The numbers that follow are not calculations or measurements: all are machine-learned estimates of what the specified method would give. Some random noise has been added.

The ML-estimated r2SCAN value of the segregation energy (dopant energy at the best interface site minus that inside the semiconductor) for a single O interstitial at the plane of contact between LaS and Ge(001) (remark: an idealized interface) is -2.9 eV.
ML-estimated r2SCAN puts the segregation energy (energy change on moving the dopant from inside the semiconductor to its most stable interface site) for the Pd_i defect at the interface of Ge(001) with an overlayer of ErGa3 (remark: an idealized interface) at -2.5 eV.
We report the ML-estimated r2SCAN best-site segregation energy for substitutional Sb on the Si site at the interface of SiGe(001) with an overlayer of CaBi2 (relaxed from COD 7226121) (remark: an idealized interface) as about -1.37 eV.
The ML-estimated r2SCAN prediction for the interface segregation energy of the CuZn/Si(111) interface with a single W interstitial (remark: an idealized interface) is about -1.35 eV.
The ML-estimated r2SCAN number for the segregation energy per atom (most stable interface position minus a position inside the semiconductor) of Se substituting for Ge at the boundary between Ge(001) and a film of ZrGe (remark: an idealized interface) is -3.09 eV.
For N occupying one Si site at the MoN/Si(110) interface (remark: an idealized interface), the interfacial dopant segregation energy at the ML-estimated r2SCAN level of theory is -2.27 eV.
What does ML-estimated r2SCAN give for the best-site segregation energy of the Ga-on-Si substitution at the interface between Eu (bcc) and Si(001) (remark: an idealized interface)? -1.2 eV.
Estimated interfacial dopant segregation energy for N on the Si sublattice at the junction of Na and SiGe(110) (remark: an idealized interface) (ML-estimated r2SCAN): -2.3 eV.
Our ML-estimated r2SCAN estimate of the segregation energy (dopant energy at the best interface site minus that inside the semiconductor) for Sn on a host lattice site at the interface that Si(110) forms with Cd (remark: an idealized interface) is about -0.4 eV.
As for substitutional N at the buried interface of Li-covered SiGe(001) (remark: an idealized interface), the segregation energy (negative when the best interface site is more stable than a site inside the semiconductor) with ML-estimated r2SCAN comes out at -2.88 eV.
Our ML-estimated r2SCAN estimate of the segregation energy (minimum dopant energy over interface sites minus its energy within the semiconductor) for substitutional Al on the Ge site located at the Ge(001)/La boundary (remark: an idealized interface) is -0.9 eV.
Q: What is the ML-estimated r2SCAN segregation energy per dopant atom for a substitutional Sb atom in the interfacial region of Pt3Si/SiGe(110) (remark: an idealized interface)? A: about -0.81 eV.
